The numbers that follow are not calculations or measurements: all are machine-learned estimates of what the specified method would give. Some random noise has been added.

In this work, the capture energy (drop in energy on adding one neutral interstitial to the neutral cluster) for an interstitial Cr atom trapped by the dopant-decorated vacancy Sn3V in germanium at the ML-HSE06 level is about 2.3 eV.
The ML-HSE06 prediction for the defect-defect binding energy of TiO2 (P42/mnm) containing one Hf atom in an interstitial position and the Ta_Ti substitutional defect as nearest neighbours (remark: all defects neutral) is -0.7 eV.
We consider an interface holding an amount of O equivalent to 1/2 ML between Rh(111) and LiF(001) (rock salt structure) (remark: this method failed a lab check: a work of adhesion's change between two substrates), for which the ML-r2SCAN+rVV10 relaxed adhesion energy (work per area to split the interface, minimized over which surface keeps the impurity) is 0.4 J/m².
In this work, the work of separation after relaxation for the Ru(0001)/TaB(111) (CrB structure) boundary decorated with B at a coverage of 0.60 ML (remark: not checked against measurements) at the ML-r2SCAN level is about 4.34 J/m2.
With exchange and correlation described by ML-r2SCAN+rVV10, the separation energy per unit area (after relaxation, impurity kept on the side that minimizes the energy) for Ta(110)/MgO(110) (rock salt structure) with 1.0e15 atoms/cm² of H between film and substrate (remark: this method failed a lab check: a work of adhesion's change between two substrates) is 1.7 J/m².
For the Pt-on-Zn substitution next to one La atom in place of a host Zn atom in ZnSe, the defect binding energy (pair and separate parts all uncharged, positive means bound) at the ML-HSE06 level of theory is 1.3 eV.
ML-HSE06 predicts the capture energy (drop in energy on adding one neutral interstitial to the neutral cluster) for a vacancy with four B on neighbouring lattice sites in Ge (Fd-3m) after capturing the N interstitial to be about 4.51 eV.
The segregation energy (final minus initial energy as the dopant leaves the semiconductor interior for the best interface site) for a single Mo interstitial sitting between the PtSn film and the Si(111) surface (remark: an idealized interface), according to ML-r2SCAN, is -1.4 eV.
Note on monolayer MoSe2 containing one H atom in place of a host Se atom and Cl on the Se sublattice as nearest neighbours: neutral-pair binding energy with ML-HSE06 is about 1.3 eV.
The table lists the ML-HSE06 binding energy (energy released when two neutral defects form a neutral pair) for the 1NN complex of the Au_i defect with Re at a site normally held by Si in SiGe, ordered as zinc blende (the real alloy is random) as about 1.4 eV.
In this work, the pair stabilization energy (energy saved by combining two neutral defects into a neutral complex) for the nearest-neighbour pair of Cr on a host lattice site and a single vacancy in silicon at the ML-HSE06 level is 2.3 eV.
ML-r2SCAN+rVV10 | the interface between CuZn(110) and Mg-ended cubic perovskite-type KMgF3(001) containing 3.2e14 B atoms per square centimetre (remark: this method failed a lab check: a work of adhesion's change between two substrates) | relaxed interfacial work of separation | 0.64 J/m2
Property: segregation energy per dopant atom; system: the Zr interstitial at the junction of Sn and Ge(111) (remark: an idealized interface); ML-r2SCAN value: -1.9 eV.
